A fitted model's guesses for materials that may not exist.

When Ga2S3 (Fddd) is calculated with ML-r²SCAN, the predicted smallest direct gap is 2.17 eV.

When Rb3Li3Hf12N8 (#12) is calculated with ML-r²SCAN, the calculated density is 9.2 g/cc.

We ran ML-r²SCAN on LaCuZn14 (#163) and found that its DOS(EF) is 0.234 per eV per atom.

When SrCaPdFe (#160) is calculated with ML-r2SCAN+rVV10, the S-wave velocity VS is 1.62 km s⁻¹.

When GdHf3Mn6WC8 (#44) is calculated with ML-r²SCAN, the total magnetic moment per atom is 0.071 Bohr magnetons per atom.

We ran ML-r²SCAN on Ti12Ag3AuN4 (#46) and found that its reflectance (λ = 550 nm) is 51.6 %.

When a P3221 SiO2(01-11)/Pm-3m SrZrO3(100) stack, coincidence cell 4 is calculated with ML-r2SCAN+rVV10 with HSE06 band edges, the band offset CBM(film) − CBM(substrate) is 1.24 eV.

When Ba3CoO6 (#14) is calculated with ML-r²SCAN, the elastic anisotropy (universal index) is 1.36.

We ran ML-r2SCAN with HSE06 band edges on a vacancy on the germanium sublattice (V_Ge) in BaSn2Ge6O15 (#15) (under the most favorable growth conditions for the defect) (remark: further charges may be stable) and found that its E_form at the VBM (q = -1) is 6.04 eV.

When Mn5AgS8 (#216) is calculated with ML-r²SCAN, the imaginary dielectric function ε2 (interband only) at 1.25 eV is 9.1.

We ran ML-r2SCAN+rVV10 shifted to the HSE06 gap on C28H26Cu2Sb6S4 (P-1) and found that its photon energy hν at the 10 per micron onset of direct absorption is 2.67 eV.

We ran ML-r²SCAN on Na3PdGa3O8 (P1) and found that its DOS effective mass md* of the conduction band is 3.9 mₑ.

When FeMo(PO4)2 (#11) is calculated with ML-r2SCAN+U, the DOS effective mass md* of the conduction band is 10.2 mₑ.

When Ga2SiAg2Te2S3 (#36) is calculated with ML-r2SCAN+rVV10, the me* along c is 0.237 mₑ.

When LaCu2O4 (#15) (300 K) is calculated with ML-r²SCAN, the phonon thermal diffusivity Dph is 4.5 mm²/s.

When Na3Ce3Ti3Fe2Bi2O18 (#146) is calculated with ML-r2SCAN+U, the DOS effective mass md* of the conduction band is 3.7 mₑ.

When a neutral Zn vacancy in Sr11In3Zn4 (Fm-3m) (Zn-rich) is calculated with ML-r²SCAN, the formation energy without structural relaxation is 0.95 eV.

We ran ML-r²SCAN on AlSi2BIr2Os2 (Pm-3m) and found that its imaginary dielectric function ε2 (interband only) at 0.5 eV is 17.5.

When SrZn8S16 (#164) (300 K) is calculated with ML-r2SCAN+rVV10, the median group velocity of heat-carrying phonons is 2.35 km s⁻¹.

When Mg3Ni2IrPd6 (#12) is calculated with ML-r²SCAN, the transport spin polarization Pt is 38 %.

When Bi2Te3 (#166) (300 K) is calculated with ML-r2SCAN+rVV10, the percentage of κ_lat carried by phonon coherences is 5.8.

When PtOSe (#200) is calculated with ML-r²SCAN, the hole Fröhlich coupling constant is 0.217.

When the (11-24) surface plane of LiMgCrF6 (#163) is calculated with ML-r2SCAN+U, the azimuthally averaged tensile surface stress is 0.18 N/m.

We ran ML-HSE06 on C8H12La3N5Os (#15) and found that its predicted smallest direct gap is 3.51 eV.